{"compound": "TiS on a Ge (111) substrate", "method": "ML-r2SCAN with HSE06 band edges", "remark": "this method failed a lab check", "electron barrier height [eV]": 0.55}